Q: What does ML-r2SCAN+rVV10 give for Pnnm Pd2B(101) on Pm-3m BaSnO3(110), fit 4 (remark: this method failed a lab check)?
A: The interfacial work of separation is 1.7 J m⁻².

Q: What does an ML model of an optimally tuned hybrid with spin-orbit coupling give for NaLi2GdBi2 [P1]?
A: The estimated bandgap energy is 0.5 eV.